# Estimates from a network trained on simulations for materials that may not exist

β-Al$_{0.75}$In$_{0.25}$GaO$_3$/β-Al$_{1.25}$In$_{0.25}$Ga$_{0.5}$O$_3$ heterojunction (substrate: β-Ga$_2$O$_3$(010)) | an ML model of a dielectric-dependent hybrid + spin-orbit coupling (remark: this method failed a lab check) | valence band lineup (first layer measured from the second layer) 0.15 eV
Sr$_{0.5}$Ca$_{0.5}$TiO$_3$/K$_{0.5}$Na$_{0.5}$Ta$_{0.75}$Nb$_{0.25}$O$_3$ heterojunction (substrate: BiScO$_3$(001)) | an ML model of a dielectric-dependent hybrid + spin-orbit coupling (remark: this method failed a lab check) | valence band lineup (first layer measured from the second layer) 0.25 eV